Crystal & Symmetry & Method & Largest clamped film e31f [C/m²] \\
\hline
MgBeZn6S8 & Cc & ML-DFT-r2SCAN & 0.102 \\
Ni2VO3(AsO4) & Cm & ML-r2SCAN+U and HSE06 & 0.79 \\
MgBe$_{2}$S$_{3}$ & Cmc2$_{1}$ & ML-DFT-r2SCAN & 0.224 \\
Mg2Sn2Sb3P & C2 & ML-DFT-r2SCAN & 0.104 \\
ordered GeTe$_{0.75}$S$_{0.25}$ & R3m & ML-r2SCAN+rVV10 and r2SCAN & 3.8 \\
LiAgIn$_{2}$S$_{4}$ & I$\bar{4}$ & ML-r2SCAN+rVV10 and r2SCAN & 0.316 \\
DyNaTe$_{2}$ & P$\bar{4}$2$_{1}$m & ML-r2SCAN+rVV10 and r2SCAN & 0.205 \\
LaNbSO$_{3}$ & I4$_{1}$md & ML-DFT-r2SCAN & 1.14 \\
CaZnSe$_{2}$ & P3m1 & ML-r2SCAN+rVV10 and r2SCAN & 0.52 \\
CoRa$_{2}$O$_{3}$ & Imm2 & ML-DFT-r2SCAN & 0.81 \\
FrInCr4Se8 & F-43m & ML-r2SCAN and HSE06 & 0.078 \\
NbAl$_{3}$V$_{2}$O$_{12}$ & I$\bar{4}$ & ML-DFT-r2SCAN & 0.45 \\
B$_{6}$AsP$_{5}$ & P3m1 & ML-DFT-r2SCAN & 0.143 \\
ordered Mg$_{0.2}$Cd$_{0.8}$Te & R3m & ML-r2SCAN+rVV10 and r2SCAN & 0.116 \\
AgGaCr$_{4}$Se$_{8}$ & F$\bar{4}$3m & ML-r2SCAN and HSE06 & 0.082 \\
ordered Zn$_{0.5}$Cd$_{0.5}$Te$_{0.25}$Se$_{0.75}$ & P1 & ML-r2SCAN+rVV10 and r2SCAN & 0.136 \\
Ga2InAsSe3 & P42bc & ML-r2SCAN+rVV10 and r2SCAN & 0.158 \\
AgZnSbTe$_{3}$ & Cm & ML-r2SCAN+rVV10 and r2SCAN & 0.355 \\
CoIn$_{2}$S$_{4}$ & I$\bar{4}$ & ML-r2SCAN and PBEsol+U & 0.266 \\
BaY$_{2}$Zn$_{5}$S$_{9}$ & P$\bar{4}$m2 & ML-DFT-r2SCAN & 0.262 \\
BaBSbO$_{5}$ & P3$_{2}$21 & ML-DFT-r2SCAN & 0.351 \\
MgZnSnF$_{6}$ & P312 & ML-DFT-r2SCAN & 0.67 \\
ScGa$_{5}$Sn$_{2}$S$_{4}$ & I4cm & ML-r2SCAN+rVV10 and r2SCAN & 0.235 \\
Gd$_{3}$MnGaS$_{7}$ & P6$_{3}$ & ML-r2SCAN and HSE06 & 0.63 \\
Ca$_{3}$Al$_{3}$SbGe$_{2}$O$_{14}$ & P321 & ML-DFT-r2SCAN & 0.77 \\
ordered Ba$_{0.75}$Ca$_{0.25}$Si$_{2}$O$_{2}$N$_{2}$ & P1 & ML-DFT-r2SCAN & 0.53 \\
Cu2NiSnS4 & I-42m & ML-r2SCAN and PBEsol+U & 0.161 \\
CaZn$_{2}$WN$_{4}$ & I$\bar{4}$2m & ML-DFT-r2SCAN & 0.81 \\
CdGeAsN & I2$_{1}$2$_{1}$2$_{1}$ & ML-DFT-r2SCAN & 0.357 \\
KInSb$_{4}$ & Fdd2 & ML-r2SCAN+rVV10 and r2SCAN & 0.206 \\
RaSrNi$_{2}$O$_{4}$ & Amm2 & ML-r2SCAN and HSE06 & 0.69 \\
ZnNi$_{3}$H$_{10}$C$_{19}$O$_{15}$ & P6$_{3}$ & ML-DFT-r2SCAN & 0.118 \\